Machine-learning estimates, not calculations

Q: What does surrogate HSE06 give for Cl on O's site next to Sb on Ga's site in β-Ga2O3 (C2/m)?
A: The pair binding energy at total charge +1 is 0.05 eV.

Task: estimate the estimated HSE06 result for S on the Si sublattice in the first coordination shell of Fe at an interstitial site in silicon.
Answer: stabilization energy of the pair in S_Si(+1) + Fe_i(+1) → S_Si–Fe_i(+2) 0.31 eV